# Learned estimates of DFT results for materials that may not exist

Calculations on a neutral N vacancy in Sc2ZrN3 in P-3m1 (N-rich) with ML-DFT-r2SCAN yield a formation energy of 4.2 eV.